{"compound": "cubic GaP(110) contacted by tetragonal TiH₂(112)", "method": "ML-r2SCAN+rVV10 with HSE06 band edges", "remark": "this method failed a lab check", "n-type Schottky barrier height [eV]": 1.24}
{"compound": "trigonal La₂O₂Se(01-11) contacted by D03 LaMg₃(110), coincidence cell 2", "method": "ML-r2SCAN+rVV10 with HSE06 band edges", "remark": "this method failed a lab check", "n-type Schottky barrier height [eV]": 0.70}
{"compound": "hexagonal TlInS₂(0001) contacted by face-centered cubic Pt(100)", "method": "ML-r2SCAN+rVV10 with HSE06 band edges", "remark": "this method failed a lab check", "n-type Schottky barrier height [eV]": 0.13}
{"compound": "tetragonal CaO₂(001) contacted by hexagonal Yb₃Si₅(10-10), coincidence cell 2", "method": "ML-r2SCAN+rVV10 with HSE06 band edges", "remark": "this method failed a lab check", "n-type Schottky barrier height [eV]": 2.28}
{"compound": "orthorhombic Ag₂BaSnSe₄(100) contacted by TiSi₂(001) [Fddd]", "method": "ML-r2SCAN+rVV10 with HSE06 band edges", "remark": "this method failed a lab check", "n-type Schottky barrier height [eV]": 0.75}
{"compound": "rhombohedral AgScO₂(01-12) contacted by trigonal Zr₅Te₆(10-10)", "method": "ML-r2SCAN+rVV10 with HSE06 band edges", "remark": "this method failed a lab check", "n-type Schottky barrier height [eV]": 0.77}
{"compound": "t-HfO₂(001) contacted by AlB2-type YbSi₂(11-21), coincidence cell 4", "method": "ML-r2SCAN+rVV10 with HSE06 band edges", "remark": "this method failed a lab check", "n-type Schottky barrier height [eV]": 1.44}
{"compound": "tetragonal TlInTe₂(110) contacted by MAX-phase Ti₂GaN(0001)", "method": "ML-r2SCAN+rVV10 with HSE06 band edges", "remark": "this method failed a lab check", "n-type Schottky barrier height [eV]": 0.01}